Estimates, from a fitted model

Columns: ML-estimated Debye temperature [K]; ML-estimated highest phonon frequency [cm⁻¹]
NbNiAg5, 247, 223
Ba₂Mn₂NiSe₂O₂, 233, 418
Mn₂Ge, 360, 292
Rh₀.₈₇Ru₀.₁₃, 482, 244
Gd₂Pd₂Sn, 210, 181
K₃Al₁₁, 359, 364
AgCdPO₄, 306, 1059
CsCe2Se3, 179, 173
LaNiGe₂, 345, 254
NbRhB, 440, 571
YBr₆ (Pm3̄m), 119, 274
EuPtAs0.8P0.2, 205, 229
ZrSi₂Ir₂ (Cc), 328, 502
Re₇Te₃, 192, 242
Ce4AlCd, 161, 213
Hf₂.₃Ni₂Sn₀.₇, 301, 251
Ca₂Ba₃P₂Te₂, 201, 269
TiTa₂W, 285, 249
K₃RbCl₄O₁₃, 245, 1004
NdCu₄Pb₃, 197, 197
Ni₀.₈Pd₀.₂PS₃, 229, 599
Mo₃.₃Re₁.₇Si₃, 396, 484
Ti₀.₈₅Sc₀.₁₅ (P6₃/mmc), 396, 258
Ta₇Ge, 266, 232
Nd₂Fe₃Ge₅ (Ibam), 329, 281
La₅AgTl₃, 153, 135
Co₇Ru, 437, 269
Hf2CuPt3, 264, 190
Ce5AgPb3, 146, 156
Mg₂MnIrO₆, 510, 702
SnRe₂, 264, 217
VO₂.₇₉I₀.₂₁, 366, 1028